| Compound | Symmetry | Method | Abbe number |
|---|---|---|---|
| La2Lu2Te3W3O24 | P1 | ML-r2SCAN shifted to the HSE06 gap | 34.3 |
| Na2PbF4 | Pbam | ML-r2SCAN shifted to the HSE06 gap | 39.2 |
| B16H12Ga2N8 | P-1 | ML-r2SCAN+rVV10 shifted to the HSE06 gap | 19.9 |
| C30H36Co2O4 | P-1 | ML-r2SCAN+rVV10 shifted to the HSE06 gap | 19.9 |
| Tl2MgFe(CN)6 | Fm-3m | ML-r2SCAN shifted to the HSE06 gap | 27.0 |
| BiMg2ScSe6 | R3 | ML-r2SCAN shifted to the HSE06 gap | 5.90 |
| K2Y(CO3)(PO4) | P21/m | ML-r2SCAN+U shifted to the HSE06 gap | 66 |
| Sr3BiTe3Cl3 | Pnma | ML-r2SCAN shifted to the HSE06 gap | 5.35 |
| Ca3SnO4 | C2/m | ML-r2SCAN shifted to the HSE06 gap | 10.9 |
| LiGaP4O12 | Pbcn | ML-r2SCAN+rVV10 shifted to the HSE06 gap | 86 |
| KPBr4 | C2/c | ML-r2SCAN+rVV10 shifted to the HSE06 gap | 12.5 |
| SrBi2Se4 | Cc | ML-r2SCAN shifted to the HSE06 gap | 5.61 |